β-Ga1.75In0.25O3–β-Ga1.25Al0.75O3 heterointerface on β-Al0.25In0.25Ga1.5O3(010) by an ML model of a dielectric-dependent hybrid + spin-orbit coupling (remark: this method failed a lab check) → hole barrier from the first layer into the second -0.1 eV
Y0.5La0.5ScO3–AgTaO3 heterointerface on NaTaO3(001) by an ML model of a dielectric-dependent hybrid + spin-orbit coupling (remark: this method failed a lab check) → hole barrier from the first layer into the second -0.7 eV
Pb0.5Sr0.5HfO3–LaSc0.75Al0.25O3 heterointerface on PrScO3(001) by an ML model of a dielectric-dependent hybrid + spin-orbit coupling (remark: this method failed a lab check) → hole barrier from the first layer into the second 0.8 eV
PbZrO3/Sr0.5Pb0.5Sn0.5Ge0.5O3 on K0.5Ag0.5TaO3(001) by an ML model of a dielectric-dependent hybrid + spin-orbit coupling (remark: this method failed a lab check) → hole barrier from the first layer into the second 0.4 eV
Ag0.5K0.5TaO3–BiGaO3 heterointerface on Sr0.5Pb0.5TiO3(001) by an ML model of a dielectric-dependent hybrid + spin-orbit coupling (remark: this method failed a lab check) → hole barrier from the first layer into the second -0.7 eV
β-Ga1.5Al0.5O3–β-Al0.5In0.25Ga1.25O3 heterointerface on β-Al0.75Ga1.25O3(010) by an ML model of a dielectric-dependent hybrid + spin-orbit coupling (remark: this method failed a lab check) → hole barrier from the first layer into the second -0.1 eV
β-Al0.5In0.5GaO3/β-Sc1.25In0.25Ga0.5O3 on β-AlIn0.5Ga0.5O3(001) by an ML model of a dielectric-dependent hybrid + spin-orbit coupling (remark: this method failed a lab check) → hole barrier from the first layer into the second 0.3 eV
BaTi0.75Zr0.25O3–SrHf0.25Zr0.75O3 heterointerface on Ca0.5Pb0.5Zr0.5Sn0.5O3(001) by an ML model of a dielectric-dependent hybrid + spin-orbit coupling (remark: this method failed a lab check) → hole barrier from the first layer into the second 0.6 eV
LaScO3–Pb0.5Ba0.5HfO3 heterointerface on PbZr0.5Hf0.5O3(001) by an ML model of a dielectric-dependent hybrid + spin-orbit coupling (remark: this method failed a lab check) → hole barrier from the first layer into the second -0.4 eV
CaHf0.75Zr0.25O3–YScO3 heterointerface on NaNbO3(001) by an ML model of a dielectric-dependent hybrid + spin-orbit coupling (remark: this method failed a lab check) → hole barrier from the first layer into the second -0.5 eV
PbZrO3/KTaO3 on LaScO3(001) by an ML model of a dielectric-dependent hybrid + spin-orbit coupling (remark: this method failed a lab check) → hole barrier from the first layer into the second 0.8 eV
CaSnO3–KNb0.5Ta0.5O3 heterointerface on AgNbO3(001) by an ML model of a dielectric-dependent hybrid + spin-orbit coupling (remark: this method failed a lab check) → hole barrier from the first layer into the second -0.6 eV
KNbO3–NaNb0.75Ta0.25O3 heterointerface on BiLuO3(001) by an ML model of a dielectric-dependent hybrid + spin-orbit coupling (remark: this method failed a lab check) → hole barrier from the first layer into the second 0.1 eV
LaSc0.25Ga0.75O3–LaY0.25Al0.75O3 heterointerface on LaGaO3(001) by an ML model of a dielectric-dependent hybrid + spin-orbit coupling (remark: this method failed a lab check) → hole barrier from the first layer into the second -0.1 eV
BaTiO3/PbHfO3 on KTaO3(001) by an ML model of a dielectric-dependent hybrid + spin-orbit coupling (remark: this method failed a lab check) → hole barrier from the first layer into the second -0.5 eV
YLuO3–Ba0.5Sr0.5Hf0.25Ti0.75O3 heterointerface on BaHf0.25Ti0.75O3(001) by an ML model of a dielectric-dependent hybrid + spin-orbit coupling (remark: this method failed a lab check) → hole barrier from the first layer into the second 0.2 eV
SrTi0.25Sn0.75O3–PbZrO3 heterointerface on SrTiO3(001) by an ML model of a dielectric-dependent hybrid + spin-orbit coupling (remark: this method failed a lab check) → hole barrier from the first layer into the second -1.4 eV
PbZr0.5Ti0.5O3/Ca0.5Pb0.5ZrO3 on SrTiO3(001) by an ML model of a dielectric-dependent hybrid + spin-orbit coupling (remark: this method failed a lab check) → hole barrier from the first layer into the second -0.2 eV
β-Ga0.5Al1.5O3–β-Al0.25In0.25Ga1.5O3 heterointerface on β-Ga2O3(001) by an ML model of a dielectric-dependent hybrid + spin-orbit coupling (remark: this method failed a lab check) → hole barrier from the first layer into the second -0.3 eV
PbSnO3/YInO3 on SrZrO3(001) by an ML model of a dielectric-dependent hybrid + spin-orbit coupling (remark: this method failed a lab check) → hole barrier from the first layer into the second 0.5 eV
LaAl0.75Y0.25O3/Ba0.5Sr0.5TiO3 on LaAl0.75Ga0.25O3(001) by an ML model of a dielectric-dependent hybrid + spin-orbit coupling (remark: this method failed a lab check) → hole barrier from the first layer into the second -0.3 eV
β-Ga1.5In0.5O3–β-In0.5Al0.5GaO3 heterointerface on β-Ga2O3(001) by an ML model of a dielectric-dependent hybrid + spin-orbit coupling (remark: this method failed a lab check) → hole barrier from the first layer into the second -0.1 eV
β-Al1.5Ga0.5O3/β-Al0.75In0.5Ga0.75O3 on β-Al0.25Ga1.75O3(001) by an ML model of a dielectric-dependent hybrid + spin-orbit coupling (remark: this method failed a lab check) → hole barrier from the first layer into the second -0.5 eV
Sr0.5Pb0.5Ti0.25Ge0.75O3–SrSnO3 heterointerface on BaZr0.75Sn0.25O3(001) by an ML model of a dielectric-dependent hybrid + spin-orbit coupling (remark: this method failed a lab check) → hole barrier from the first layer into the second 1.3 eV
BaTiO3–NaSb0.5Ta0.5O3 heterointerface on Ba0.5Ca0.5Hf0.75Ge0.25O3(001) by an ML model of a dielectric-dependent hybrid + spin-orbit coupling (remark: this method failed a lab check) → hole barrier from the first layer into the second 0.7 eV
β-Ga1.5In0.5O3–β-Ga2O3 heterointerface on β-AlIn0.25Ga0.75O3(001) by an ML model of a dielectric-dependent hybrid + spin-orbit coupling (remark: this method failed a lab check) → hole barrier from the first layer into the second 0.1 eV
Ba0.5Ca0.5Hf0.25Ti0.75O3–BiScO3 heterointerface on GdScO3(001) by an ML model of a dielectric-dependent hybrid + spin-orbit coupling (remark: this method failed a lab check) → hole barrier from the first layer into the second -1.0 eV
β-Al0.25In0.5Ga1.25O3–β-AlGaO3 heterointerface on β-Al0.5Ga1.5O3(−201) by an ML model of a dielectric-dependent hybrid + spin-orbit coupling (remark: this method failed a lab check) → hole barrier from the first layer into the second 0.6 eV
Sr0.5Ba0.5TiO3–KTaO3 heterointerface on LaScO3(001) by an ML model of a dielectric-dependent hybrid + spin-orbit coupling (remark: this method failed a lab check) → hole barrier from the first layer into the second 0.4 eV
CaZrO3–Ba0.5Pb0.5Zr0.75Ge0.25O3 heterointerface on SrSnO3(001) by an ML model of a dielectric-dependent hybrid + spin-orbit coupling (remark: this method failed a lab check) → hole barrier from the first layer into the second -0.9 eV
LaGa0.25Sc0.75O3/PbHfO3 on KTaO3(001) by an ML model of a dielectric-dependent hybrid + spin-orbit coupling (remark: this method failed a lab check) → hole barrier from the first layer into the second -0.7 eV
β-Al0.5In0.25Ga1.25O3–β-Ga1.5In0.5O3 heterointerface on β-In0.25Ga1.75O3(001) by an ML model of a dielectric-dependent hybrid + spin-orbit coupling (remark: this method failed a lab check) → hole barrier from the first layer into the second 0.0 eV